Task: estimate the ML-DFT-r2SCAN result for crystalline ReTaC2 on amorphous HfO2 (remark: a learned potential made the glass; this method failed a lab check).
Answer: EWF 4.11 eV

Q: What does ML-DFT-r2SCAN give for In2 Sr1 (P6/mmm)?
A: The bulk resistivity at room temperature is 27.2 μΩ·cm.

Task: estimate the ML-DFT-r2SCAN result for Al2 O12 Si4 (P-1).
Answer: effective mass of electrons 9.0 mₑ

Task: estimate the ML-HSE06, on the structure from rev-vdW-DF2 result for Bi1 Cu3 Se10 Sr7 (Cmcm).
Answer: ε∞ (HSE06) 6.42